Estimates from a network trained on simulations for known or invented materials (not simulated directly):

When Al on Sr's site in Rb2SrAs2O7 (space group C2/c) is calculated with ML-HSE (remark: further charges may be stable), the (-1/0) charge transition level above the VBM is 4.14 eV.

We ran ML-HSE on Zr_{Hf} in trigonal HfMo₂O₈ (space group No. 163) (remark: further charges may be stable) and found that its (-1/0) charge transition level above the VBM is 4.69 eV.

We ran ML-r2SCAN with HSE06 band edges on C_{As} in MoSi₄As₄ (space group No. 4) (remark: further charges may be stable) and found that its (-1/0) charge transition level above the VBM is 0.11 eV.

When V_{Ge} in CuGeSbS (space group No. 160) is calculated with ML-r2SCAN with HSE06 band edges (remark: further charges may be stable), the (-1/0) charge transition level above the VBM is 0.06 eV.

When Se_{Cd} in Be₂CdSe₃ (space group No. 20) is calculated with ML-r2SCAN+rVV10 with HSE06 band edges (remark: further charges may be stable), the (-1/0) charge transition level above the VBM is 1.93 eV.

We ran ML-HSE on V_{Cu} in CuSbS₃ (space group No. 148) (remark: further charges may be stable) and found that its (-1/0) charge transition level above the VBM is 0.67 eV.

When Li on Ca's site in CaSn(BO3)2 (space group R-3) is calculated with ML-r2SCAN with HSE06 band edges (remark: further charges may be stable), the (-1/0) charge transition level above the VBM is 1.56 eV.

We ran ML-r2SCAN+rVV10 with HSE06 band edges on Alᵢ in Al₂Te₃ (space group No. 9) (remark: further charges may be stable) and found that its (-1/0) charge transition level above the VBM is 1.82 eV.

When Cl_{O} in MgHf₂O₅ (space group No. 63) is calculated with ML-r2SCAN with HSE06 band edges (remark: further charges may be stable), the (-1/0) charge transition level above the VBM is 5.82 eV.

We ran ML-r2SCAN with HSE06 band edges on Nb on Mo's site in Y2Mo4O15 (space group P21/c) (remark: further charges may be stable) and found that its (-1/0) charge transition level above the VBM is 1.60 eV.

When Ru_{Sr} in SrB₂S₄ (space group No. 125) is calculated with ML-r2SCAN with HSE06 band edges (remark: further charges may be stable), the (-1/0) charge transition level above the VBM is 2.32 eV.

We ran ML-r2SCAN+rVV10 with HSE06 band edges on Te_{As} in Cs₂Be₂AsP (space group No. 8) (remark: further charges may be stable) and found that its (-1/0) charge transition level above the VBM is 2.29 eV.

We ran ML-DD-RSH-CAM on Ni_{Zr} in ZrSiO₄ (space group No. 88) (remark: further charges may be stable) and found that its (-1/0) charge transition level above the VBM is 1.35 eV.

We ran ML-r2SCAN with HSE06 band edges on W_{Mg} in Mg₃WO₆ (space group No. 148) (remark: further charges may be stable) and found that its (-1/0) charge transition level above the VBM is 4.25 eV.

We ran ML-HSE on Cl on S's site in Ac3TlAg2S6 (space group R-3m) (remark: further charges may be stable) and found that its (-1/0) charge transition level above the VBM is 2.38 eV.

We ran ML-r2SCAN with HSE06 band edges on H vacancy in Rb2Mg3H8 (space group R-3m) (remark: further charges may be stable) and found that its (-1/0) charge transition level above the VBM is 3.98 eV.

When V_{Cu} in Ra₉Cu₂Zn₄O₁₄ (space group No. 12) is calculated with ML-DD-RSH-CAM (remark: further charges may be stable), the (-1/0) charge transition level above the VBM is 1.73 eV.

When V_{Se} in KHf₂SbSe₆ (space group No. 162) is calculated with ML-HSE (remark: further charges may be stable), the (-1/0) charge transition level above the VBM is 1.61 eV.

When Ge on Sb's site in Y3Au3Sb4 (space group I-43d) is calculated with ML-r2SCAN with HSE06 band edges (remark: further charges may be stable), the (-1/0) charge transition level above the VBM is 0.10 eV.

When Si_{Zn} in Zn₂Al₄Si₅O₁₈ (space group No. 66) is calculated with ML-HSE (remark: further charges may be stable), the (-1/0) charge transition level above the VBM is 5.86 eV.

When Zn_{O} in InGaO₃ (space group No. 194) is calculated with ML-r2SCAN with HSE06 band edges (remark: further charges may be stable), the (-1/0) charge transition level above the VBM is 3.36 eV.

When Li_{Cd} in CdInPSe (space group No. 160) is calculated with ML-DD-RSH-CAM (remark: further charges may be stable), the (-1/0) charge transition level above the VBM is 0.13 eV.

We ran ML-HSE on Mg on Er's site in KErO2 (space group R-3m) (remark: further charges may be stable; 4f levels left out) and found that its (-1/0) charge transition level above the VBM is 0.78 eV.

When N on Te's site in MgCdTe2 (space group R3m) is calculated with ML-r2SCAN+rVV10 with HSE06 band edges (remark: further charges may be stable), the (-1/0) charge transition level above the VBM is 0.16 eV.